Approximate values from a learned model for materials that may not exist

[ML-DFT-r2SCAN] Ta5Cr7Ge4 (I4/mcm), neutral V(Ta), Ta-rich regime: formation energy = 2.25 eV
[ML-r2SCAN+rVV10] NpPd2Se3 (P-3m1), neutral V(Np), Np-rich regime: formation energy = 4.96 eV
[ML-DFT-r2SCAN] Hf2MnN (Cmcm), neutral V(N), N-rich regime: formation energy = 4.06 eV
[ML-DFT-r2SCAN] Sc2Mg2Eu (I4/mmm), neutral V(Sc), Sc-rich regime: formation energy = 1.49 eV
[ML-r2SCAN+rVV10] LiNi3Sn4Te8 (P-6), neutral Sn vacancy, Sn-rich: formation energy = 0.82 eV
[ML-DFT-r2SCAN] Sr5Ta4O15 (P-3m1), neutral Sr vacancy, Sr-rich: formation energy = 9.29 eV
[ML-r2SCAN+rVV10] ordered Sr0.5Ca0.5S (Pmmn), neutral V(Sr), Sr-rich regime: formation energy = 7.90 eV
[ML-DFT-r2SCAN] Na2Ba3HgAs2O2 (P-3m1), neutral V(O), O-rich regime: formation energy = 5.11 eV
[ML-DFT-r2SCAN] LaInSn3Se5 (R3m), neutral Se vacancy, Se-rich: formation energy = 2.50 eV
[ML-r2SCAN+U] Mn2VO4 (I41/amd), neutral Mn vacancy, Mn-rich: formation energy = 2.33 eV
[ML-DFT-r2SCAN] CsHIF (Cm), neutral V(I), I-rich regime: formation energy = 2.71 eV
[ML-DFT-r2SCAN] ordered Ba0.8Ca0.2O (R-3m), neutral V(Ba), Ba-rich regime: formation energy = 6.67 eV